Estimated by a model fitted to DFT

β-DyH2(111) with a cubic NiAl(110) overlayer; ML-r2SCAN+rVV10; work of separation: 1.92 J/m²